## TiB on 6H-SiC(0001)
ML-r2SCAN results
interfacial energy γ: 1.7 J/m²